Estimated by a model fitted to DFT

{"compound": "Pm-3m TaIr3(111) on Pm-3m ScPt3(111)", "method": "ML-predicted r2SCAN+rVV10", "W_sep [J m⁻²]": 5.5}
{"compound": "C2/c Cu6Sn5(110) on Fm-3m Al(100)", "method": "ML-predicted r2SCAN+rVV10", "W_sep [J m⁻²]": 2}
{"compound": "PdTe2(0001) [P-3m1]/Re(10-10) [P63/mmc] stack", "method": "ML-predicted r2SCAN+rVV10", "W_sep [J m⁻²]": 2.5}
{"compound": "P6/mmm TaB2(10-11) on Imm2 Cu2GeTe3(010)", "method": "ML-predicted r2SCAN+rVV10", "W_sep [J m⁻²]": 1.4}